Estimated by a model fitted to DFT

1. cesium germanium iodide (11-20) with a TbZn(110) overlayer: estimated r²SCAN+rVV10 (remark: this method failed a lab check: work of separation) work of separation 1.44 J m-2